# Surrogate-model predictions for known or invented materials

ML-r2SCAN meta-GGA gives tetragonal CaSrSbF2 (I4mm) a root-mean-square Fermi velocity of 10.3 ×10⁵ m/s.
ML-r2SCAN meta-GGA gives monoclinic VNiAs4 (P21/c) a root-mean-square Fermi velocity of 2.75 ×10⁵ m/s.
ML-r2SCAN meta-GGA predicts that trigonal Os2Fe4Hf7 (P-3m1) has a root-mean-square Fermi velocity of 4.10 ×10⁵ m/s.
ML-r2SCAN meta-GGA gives monoclinic SnAu2Ca8 (C2/m) a root-mean-square Fermi velocity of 3.34 ×10⁵ m/s.
ML-r2SCAN meta-GGA predicts that trigonal Ti4Zn2CN (P-3m1) has a root-mean-square Fermi velocity of 3.39 ×10⁵ m/s.
ML-r2SCAN meta-GGA predicts that monoclinic ZnBa2Si (P21/m) has a root-mean-square Fermi velocity of 2.33 ×10⁵ m/s.
ML-r2SCAN meta-GGA gives orthorhombic Ba3Co2Mg (Pmma) a root-mean-square Fermi velocity of 1.94 ×10⁵ m/s.
ML-r2SCAN+rVV10 predicts that Y6LaBi2Te3 (P42/m) has a root-mean-square Fermi velocity of 4.99 ×10⁵ m/s.
ML-r2SCAN meta-GGA gives hexagonal Ga2PtNb6 (P-62m) a root-mean-square Fermi velocity of 3.19 ×10⁵ m/s.
ML-r2SCAN meta-GGA predicts that trigonal Al4AuRhIn2 (P-3m1) has a root-mean-square Fermi velocity of 9.5 ×10⁵ m/s.
ML-r2SCAN meta-GGA gives PbPa2F11 (Ibam) a root-mean-square Fermi velocity of 0.507 ×10⁵ m/s.
ML-r2SCAN meta-GGA gives trigonal PtBiMgO6 (P-31c) a root-mean-square Fermi velocity of 1.74 ×10⁵ m/s.
ML-r2SCAN meta-GGA gives orthorhombic Sn2AuNi (Pmmn) a root-mean-square Fermi velocity of 7.9 ×10⁵ m/s.
ML-r2SCAN meta-GGA predicts that orthorhombic PtNi3Zr4N2 (I212121) has a root-mean-square Fermi velocity of 2.32 ×10⁵ m/s.
ML-r2SCAN meta-GGA predicts that tetragonal HfZrPt2B2Ga2 (P-4m2) has a root-mean-square Fermi velocity of 5.72 ×10⁵ m/s.
ML-r2SCAN meta-GGA gives orthorhombic ZnY4Si3 (Pmm2) a root-mean-square Fermi velocity of 3.70 ×10⁵ m/s.